crystal; theory; dens. [g/cm³]
glassy Si–Sr–O–N (26.9 at.% Si, 12.1 at.% Sr, 51.2 at.% O and 9.8 at.% N); an ML model of a learned potential; 3.16
amorphous Sb24Ge9Te67; an ML model of a learned potential; 5.90
amorphous Al70Si18La12 oxynitride with 10% N; an ML model of a learned potential; 3.40
glassy Si–Al–O–N (25.9 at.% Si, 13.3 at.% Al, 38.9 at.% O and 21.9 at.% N); an ML model of a learned potential; 2.73
glassy AsSbTeS (atomic ratio As:Sb:Te:S = 35:4:55:6); an ML model of a learned potential; 5.34
amorphous La43Se41Ti9Y7 oxide; an ML model of a learned potential; 4.93
glassy SiTeS (atomic ratio Si:Te:S = 31:27:42); an ML model of a learned potential; 2.66
glassy Si20.5Sc15.4O64.1; an ML model of a learned potential; 2.81